# Estimates from a network trained on simulations for known or invented materials (not first-principles results)

We ran ML-HSE06 + spin-orbit coupling on InAs/In0.875Ga0.125P, coherently strained to (001)-oriented InAs (remark: this method failed a lab check) and found that its conduction-band offset (In0.875Ga0.125P minus InAs) is 0.46 eV.

We ran ML-HSE06 + spin-orbit coupling on GaAs0.875P0.125/GaAs0.4375P0.5625 on GaP(001) (remark: this method failed a lab check) and found that its conduction-band offset (GaAs0.4375P0.5625 minus GaAs0.875P0.125) is 0.04 eV.

When In0.3125Al0.6875N/In0.1875Al0.5Ga0.3125N on GaN(10−10) is calculated with ML-HSE06 + spin-orbit coupling (remark: this method failed a lab check), the conduction-band offset (In0.1875Al0.5Ga0.3125N minus In0.3125Al0.6875N) is 0.19 eV.

We ran ML-HSE06 + spin-orbit coupling on Al0.5Ga0.5As/In0.1875Al0.75Ga0.0625As0.5625P0.4375, coherently strained to (001)-oriented GaAs (remark: this method failed a lab check) and found that its conduction-band offset (In0.1875Al0.75Ga0.0625As0.5625P0.4375 minus Al0.5Ga0.5As) is -0.27 eV.

We ran ML-HSE06 + spin-orbit coupling on Ge/AlAs0.875P0.125, coherently strained to (001)-oriented Ge0.9Sn0.1 (remark: this method failed a lab check) and found that its conduction-band offset (AlAs0.875P0.125 minus Ge) is 0.04 eV.

When In0.9375Ga0.0625As0.5P0.5/In0.3125Al0.0625Ga0.625As on InAs0.0625P0.9375(001) is calculated with ML-HSE06 + spin-orbit coupling (remark: this method failed a lab check), the conduction-band offset (In0.3125Al0.0625Ga0.625As minus In0.9375Ga0.0625As0.5P0.5) is 0.02 eV.

We ran ML-HSE06 + spin-orbit coupling on Si0.03125Ge0.96875/Si0.90625Sn0.09375, coherently strained to (110)-oriented Si0.96Ge0.04 (remark: this method failed a lab check) and found that its conduction-band offset (Si0.90625Sn0.09375 minus Si0.03125Ge0.96875) is -0.30 eV.

We ran ML-HSE06 + spin-orbit coupling on In0.4375Ga0.5625As0.625P0.375/AlAs0.6875P0.3125, coherently strained to (110)-oriented InP (remark: this method failed a lab check) and found that its conduction-band offset (AlAs0.6875P0.3125 minus In0.4375Ga0.5625As0.625P0.375) is 0.45 eV.

When Al0.6875Ga0.3125As/MgS0.875Se0.125, coherently strained to (001)-oriented ZnSe is calculated with ML-HSE06 + spin-orbit coupling (remark: this method failed a lab check), the conduction-band offset (MgS0.875Se0.125 minus Al0.6875Ga0.3125As) is 0.04 eV.

When Ge/Al0.1875Ga0.8125P on AlP0.75Sb0.25(001) is calculated with ML-HSE06 + spin-orbit coupling (remark: this method failed a lab check), the conduction-band offset (Al0.1875Ga0.8125P minus Ge) is -0.08 eV.

When GaP/In0.1875Al0.0625Ga0.75As on InP(001) is calculated with ML-HSE06 + spin-orbit coupling (remark: this method failed a lab check), the conduction-band offset (In0.1875Al0.0625Ga0.75As minus GaP) is -0.19 eV.

We ran ML-HSE06 + spin-orbit coupling on In0.9375Ga0.0625As/Al0.75Ga0.25Sb, coherently strained to (001)-oriented InP (remark: this method failed a lab check) and found that its conduction-band offset (Al0.75Ga0.25Sb minus In0.9375Ga0.0625As) is 1.05 eV.